Machine-learning estimates, not calculations

Task: estimate the ML-predicted HSE06 result for a complex of gallium on the silicon site and tin replacing a carbon atom in 4H-SiC (remark: shallow levels aren't counted).
Answer: (+1/0) level measured from the valence band maximum 0.92 eV